Predictions of a model fitted to DFT for real and hypothetical materials (not first-principles results).

At the ML-r²SCAN level, Bi₃RaBa₇SbSe₂ [P1, triclinic] shows a r2SCAN electronic dielectric constant of 8.3.

According to ML-r²SCAN, NSbSe [Fdd2, orthorhombic] has a r2SCAN electronic dielectric constant of 6.90.

At the ML-r²SCAN+rVV10 and HSE06 level, Sc₂MgTe₄ [Pnma, orthorhombic] shows a high-frequency dielectric constant of 8.2.

At the ML-r²SCANh level, Au₂Rb₄O [I4/mmm, tetragonal] shows a high-frequency dielectric constant of 3.69.

According to ML-r²SCANh, In₃Li₂SbO₈ [R3̄m, rhombohedral] has a high-frequency dielectric constant of 3.42.

According to ML-r²SCAN+U and HSE06, Fe6B2Te3SO16 [Fmm2] has a high-frequency dielectric constant of 3.88.

At the ML-r²SCAN level, NbRhBaO₆ [C2, monoclinic] shows a high-frequency dielectric constant of 6.19.

According to ML-HSE, monoclinic Li₂MnS₂O₈ has a high-frequency dielectric constant of 2.41.

At the ML-HSE level, CdSr₂BaS₄ [Imma, orthorhombic] shows a high-frequency dielectric constant of 4.72.

According to ML-r²SCAN, BiNbRbSbO₇ [P31c, trigonal] has a r2SCAN electronic dielectric constant of 4.03.

According to ML-r²SCAN, TaNaS₂ [P6̄m2, hexagonal] has a high-frequency dielectric constant of 10.3.

At the ML-HSE level, Sn₂SeS [R3m, rhombohedral] shows a high-frequency dielectric constant of 11.0.